| crystal | space group | method | IR intensity summed over all modes [km/mol] |
|---|---|---|---|
| Na3ScU2Te6 | C2/m | ML-r2SCAN+rVV10 and r2SCAN | 2215 |
| NiGaO3 | R3 | ML-PBEsol+U | 3018 |
| KSbS2 | P2/c | ML-r2SCAN and HSE06 | 1468 |
| CaMgSnS4 | P4122 | ML-r2SCAN+rVV10 and r2SCAN | 3183 |
| YTe2PSO | P-1 | ML-r2SCAN+rVV10 and r2SCAN | 2846 |
| Ag4HfS4 | I-42m | ML-r2SCAN+rVV10 and r2SCAN | 1341 |
| K2Ba3Pd3Ru3S13 | Cmc21 | ML-r2SCAN and PBEsol+U | 3556 |
| PbTeO3 | P21/c | ML-r2SCAN | 3928 |
| Ag2GaAlO4 | R-3 | ML-r2SCAN+U and PBEsol+U | 4857 |
| Na2RaCoV2O8 | P-3 | ML-r2SCAN+U and HSE06 | 9196 |
| CaLaO(BO3) | Pnma | ML-r2SCAN | 5598 |
| magnesium pyrosulfate | P-1 | ML-r2SCAN | 6123 |
| NpSnF6 | Fm-3m | ML-r2SCAN+rVV10 and r2SCAN | 3483 |
| Sm3Dy13YGa3O30 | C2 | ML-r2SCAN and HSE06 | 32868 |
| CaYO(AcO3) | Pnma | ML-r2SCAN | 5858 |
| holmium phosphate | I41/amd | ML-r2SCAN | 4508 |
| Al4NbO8 | C2/m | ML-r2SCAN and PBEsol+U | 12125 |
| Nb7Fe7Cu4SnO32 | C2/m | ML-r2SCAN | 48618 |
| LaMgMnGaO6 | Pc | ML-r2SCAN+U and HSE06 | 10103 |
| SrMnTc3O8 | P1 | ML-r2SCAN+U and HSE06 | 14806 |
| cesium perchlorate | P-1 | ML-r2SCAN | 1883 |
| Mn2SiO4 | Fd-3m | ML-r2SCAN | 5589 |
| NiZr3O4F6 | Fm-3m | ML-r2SCAN | 9664 |
| Sr2GaSb | Fm-3m | ML-r2SCAN+rVV10 and r2SCAN | 841 |
| K7Ti7O30 | R-3 | ML-PBEsol+U | 24127 |
| AgCoSbF6 | P312 | ML-r2SCAN+U and HSE06 | 2149 |
| SrSc2S4 | Cm | ML-r2SCAN+rVV10 and r2SCAN | 4804 |
| CuScSeS | C2/m | ML-r2SCAN | 1736 |
| GaSiTe3 | P-31m | ML-r2SCAN+rVV10 and r2SCAN | 1331 |
| Fe4Co2Te2O7F7 | P3 | ML-r2SCAN+U+rVV10 and HSE06 | 11137 |
| germanium disulfide | P21/c | ML-r2SCAN+rVV10 and r2SCAN | 736 |
| KSmSe2 | R-3m | ML-r2SCAN+rVV10 and r2SCAN | 848 |